# Values estimated by a neural network for known or invented materials (not simulated directly)

ML-r²SCAN+rVV10 predicts that amorphous Zr42Hf43Ta15 oxide (remark: a learned potential made the glass) has a Young's modulus (Y) of 137 GPa. ML-r²SCAN+rVV10 gives (B2O3)0.59(P2O5)0.29(Ga2O3)0.12 glass (remark: a learned potential made the glass) a Young's modulus (Y) of 42.3 GPa. ML-r²SCAN+rVV10 predicts that amorphous Al54Hf23La23 oxynitride with 20% N (remark: a learned potential made the glass) has a Young's modulus (Y) of 125 GPa. ML-r²SCAN+rVV10 gives Ga53Ba47 glass (remark: a learned potential made the glass) a Young's modulus (Y) of 27.1 GPa. ML-r²SCAN+rVV10 predicts that amorphous Si31As32Se37 (remark: a learned potential made the glass) has a Young's modulus (Y) of 22.6 GPa. ML-DFT-r2SCAN predicts that Mg30Si40B25P5 glass (remark: a learned potential made the glass; the modulus is about 15% above a fully relaxed glass's) has a Young's modulus (Y) of 88 GPa. ML-r²SCAN+rVV10 gives (Nb2O5)0.681(CaO)0.218(SiO2)0.101 glass (remark: a learned potential made the glass) a Young's modulus (Y) of 66 GPa. ML-r²SCAN+rVV10 gives (Nb2O5)0.536(Ga2O3)0.282(PbO)0.182 glass (remark: a learned potential made the glass) a Young's modulus (Y) of 65 GPa.